Surrogate-model predictions for real and hypothetical materials.

[ML-r2SCAN+rVV10] Sn4Cu3Ca3O10 (P1), neutral V_O, at the O-rich extreme: formation energy E_f = 2.97 eV
[ML-r2SCAN] La17Se24 (P1), neutral La vacancy, La-rich: formation energy E_f = 2.15 eV
[ML-r2SCAN] MgSc2S4 (Fd-3m), neutral Mg vacancy, Mg-rich: formation energy E_f = 6.05 eV
[ML-r2SCAN] CdBaO2 (Pnma), neutral V_O, at the O-rich extreme: formation energy E_f = 3.55 eV
[ML-r2SCAN] Mn3V2O10 (C2/m), neutral V vacancy, V-rich: formation energy E_f = 9.83 eV
[ML-r2SCAN] CaSn2 (Cmmm), neutral Sn vacancy, Sn-rich: formation energy E_f = 0.58 eV
[ML-r2SCAN] cobalt monogermanide (P6/mmm), neutral V_Ge, at the Ge-rich extreme: formation energy E_f = 2.07 eV
[ML-r2SCAN] MgFeCu2 (P-1), neutral Fe vacancy, Fe-rich: formation energy E_f = 0.77 eV
[ML-r2SCAN] CdCuAgGeS4 (Pc), neutral V_Cu, at the Cu-rich extreme: formation energy E_f = 0.68 eV
[ML-r2SCAN] AgGa8Ca24Ge3 (P4_2/mnm), neutral V_Ag, at the Ag-rich extreme: formation energy E_f = 1.05 eV
[ML-r2SCAN] Zn5Au3 (Cmmm), neutral V_Zn, at the Zn-rich extreme: formation energy E_f = 0.11 eV
[ML-r2SCAN] Li3PO4 (P-43n), neutral O vacancy, O-rich: formation energy E_f = 5.53 eV
[ML-r2SCAN] C17H20AlNS (P-1), neutral N vacancy, N-rich: formation energy E_f = 2.17 eV
[ML-r2SCAN] Sr14Ni7O27 (Immm), neutral O vacancy, O-rich: formation energy E_f = 0.24 eV
[ML-r2SCAN] Rh2Ba3Ge4 (C2/m), neutral V_Ba, at the Ba-rich extreme: formation energy E_f = 2.83 eV
[ML-r2SCAN+rVV10] CaHg2MgTe4 (I-42m), neutral V_Ca, at the Ca-rich extreme: formation energy E_f = 4.81 eV
[ML-r2SCAN] Al7Ga4Y3 (C2/m), neutral V_Al, at the Al-rich extreme: formation energy E_f = 0.25 eV
[ML-r2SCAN+U] Mo4Ag2O13 (P2_1/c), neutral V_O, at the O-rich extreme: formation energy E_f = 2.84 eV
[ML-r2SCAN] Mn2SiO5 (P-1), neutral V_O, at the O-rich extreme: formation energy E_f = 3.35 eV
[ML-r2SCAN] HfCrS (Imma), neutral S vacancy, S-rich: formation energy E_f = 3.92 eV
[ML-r2SCAN+rVV10] CdZn3Te4 (P-4m2), neutral Cd vacancy, Cd-rich: formation energy E_f = 2.33 eV
[ML-r2SCAN+rVV10] terbium orthoborate (Pnma), neutral V_O, at the O-rich extreme: formation energy E_f = 6.56 eV
[ML-r2SCAN] Zr2Ni2In (Cmmm), neutral In vacancy, In-rich: formation energy E_f = 2.67 eV
[ML-r2SCAN] Y2LiCsO4 (Cmcm), neutral V_Cs, at the Cs-rich extreme: formation energy E_f = 4.07 eV